Estimates, from a fitted model

For each compound: ML-estimated band gap E_g [electron volts]; ML-estimated incompressibility [gigapascals]; ML-estimated Debye θ [K]; ML-estimated thermal conductivity k [W/m·K]; ML-estimated electronic permittivity
SiGe0.85N0.15 is 0.75, 90, 434, 12.1, 13.7
Y2SnSe4 is 1.3, 54, 227, 1.12, 8.9
MnSe0.08Te0.92 is 1.8, 39, 195, 1.88, 9.7
In32Ir6Se21 is 0.9, 58, 194, 1.07, 11.8
Cu2Ga2Se5GeS is 1.7, 57, 260, 1.64, 7.7
CsBr0.06Cl0.94 is 7.9, 18, 168, 0.77, 2.61
Si3As3.2Sb0.8 is 1.0, 52, 308, 6.0, 12.8
Na3TeClO4 [P4/nmm] is 4.0, 38, 314, 1.97, 2.49